MgZnTe2 (space group Cm), (010) surface, from the bulk band edges / ML-DFT-HSE06 / ionization potential 5.97 eV
ErSm2O4Br (space group P4/mmm), (001) surface, from the bulk band edges / ML-DFT-HSE06 (remark: 4f levels left out) / ionization potential 7.71 eV